| Crystal | Theory | Remark | Result |
|---|---|---|---|
| In0.25Ga0.75As/Si0.09375Ge0.90625 on GaSb(001) | ML-HSE06 + SOC | this method failed a lab check | conduction-band offset (Si0.09375Ge0.90625 minus In0.25Ga0.75As) 0.0 eV |
| interface of In0.1875Ga0.8125As with In0.4375Ga0.5625As (substrate: InP(001)) | ML-HSE06 + SOC | this method failed a lab check | conduction-band offset (In0.4375Ga0.5625As minus In0.1875Ga0.8125As) -0.1 eV |